Neural-network predictions for possibly hypothetical materials

With ML-r2SCAN meta-GGA, we obtain for ScGe/CdS (0001) an interface energy per unit area of -1.71 J/m2.

With ML-r2SCAN meta-GGA, we obtain for TiZn3/AlN (10-10) an interface energy per unit area of 1.70 J/m2.

Calculations on Au3In on GaSb(110) with ML-r2SCAN meta-GGA yield an interface energy per unit area of 0.34 J/m2.

Calculations on Co/InAs (110) with ML-r2SCAN meta-GGA yield an interface energy per unit area of 1.73 J/m2.

Calculations on Sc3CoC4/Si (111) with ML-r2SCAN meta-GGA yield an interface energy per unit area of 0.35 J/m2.

With ML-r2SCAN meta-GGA, we obtain for HfMo2/3C-SiC (001) an interface energy per unit area of 1.72 J/m2.

With ML-r2SCAN meta-GGA, we obtain for Ca2N/AlGaN2 (000-1) an interface energy per unit area of 0.97 J/m2.

With ML-r2SCAN meta-GGA, we obtain for HfMo2/InAlP2 (110) an interface energy per unit area of 0.27 J/m2.

With ML-r2SCAN meta-GGA, we obtain for YCu2/4H-SiC (0001) an interface energy per unit area of 1.21 J/m2.

With ML-r2SCAN meta-GGA, we obtain for BeCu on Si(001), with segregated Ge an interface energy per unit area of 1.21 J/m2.

Calculations on Zr6FeAl2/6H-SiC (0001) with ML-r2SCAN meta-GGA yield an interface energy per unit area of 1.22 J/m2.

Calculations on ErPt3/Ge (001) with ML-r2SCAN meta-GGA yield an interface energy per unit area of 0.22 J/m2.

With ML-r2SCAN meta-GGA, we obtain for AuGa2/GaN (000-1) an interface energy per unit area of 1.27 J/m2.

With ML-r2SCAN meta-GGA, we obtain for ZrGa on InAlAs2(110) an interface energy per unit area of 0.18 J/m2.

With ML-r2SCAN meta-GGA, we obtain for Ni2In3/ZnTe (001) an interface energy per unit area of 0.78 J/m2.

Calculations on ScAs/F-terminated diamond (110) with ML-r2SCAN meta-GGA yield an interface energy per unit area of -4.27 J/m2.

With ML-r2SCAN meta-GGA, we obtain for RhTe2/ZnO (0001) an interface energy per unit area of 1.12 J/m2.

Calculations on Hf2Ni/In2AsP (110) with ML-r2SCAN meta-GGA yield an interface energy per unit area of -0.33 J/m2.

Calculations on NbAu2/4H-SiC (000-1) with ML-r2SCAN meta-GGA yield an interface energy per unit area of 1.78 J/m2.

With ML-r2SCAN meta-GGA, we obtain for ZrIr3/diamond (001) an interface energy per unit area of 4.08 J/m2.

Calculations on Yb3Si5/CdZnTe2 (001) with ML-r2SCAN meta-GGA yield an interface energy per unit area of 0.08 J/m2.

Calculations on CoSn2/Si (110) with ML-r2SCAN meta-GGA yield an interface energy per unit area of 0.62 J/m2.

With ML-r2SCAN meta-GGA, we obtain for NbIr/InGaAs2 (001) an interface energy per unit area of 0.96 J/m2.

Calculations on NbH2/AlGaAs2 (001) with ML-r2SCAN meta-GGA yield an interface energy per unit area of 1.01 J/m2.